IrTe4 [R-3] by ML-r2SCAN+rVV10 → estimated band-gap energy 0.00 eV
AgTaAs2O6(As2O7) [P212121], H_i by an ML model of the study of a defect (r2SCAN, against HSE06's band edges, with one trapped carrier's self-interaction removed) (remark: further charges may be stable) → defect formation energy at mid-gap under the most favorable growth conditions 0.47 eV
Au6Rh5Ga [P63/mmc] by ML-r2SCAN → ΔH_f -0.01 eV per atom
Mo [Im-3m], dilute V solute by ML-r2SCAN → heat of solution with respect to the pure elemental solute -0.51 eV
HfTiAs2Te2 [P3] by ML-r2SCAN → ΔH_f -0.80 eV per atom
Fe9Ni3AgAu3 [P-4m2] by ML-r2SCAN → ΔH_f 0.06 eV per atom
GaTi on amorphous ZrO2 by ML-r2SCAN (remark: a learned potential made the glass; this method failed a lab check) → effective work function 3.93 eV
crystalline WTa on amorphous Al2O3 by ML-r2SCAN (remark: a learned potential made the glass; this method failed a lab check) → effective work function 4.17 eV
I4/mmm In (101) on a F-43m NiMnSb (100) substrate by ML-r2SCAN+rVV10 (remark: this method failed a lab check) → work of separation W_sep 2.36 J/m2
Y4Si2O7S3 [I41/amd], O vacancy hopping, ion charge: -2, path: the easiest by ML-HSE06 on a learned potential's paths → E_m 0.73 eV
Ti6Al8Cr7Si20B4 [P1] by ML-PBEsol → resistivity ρ at 300 K 83 μΩ cm
Tc4Pd3Zn [P-6m2], neutral Pd vacancy, Pd-rich by ML-r2SCAN → defect formation energy 1.61 eV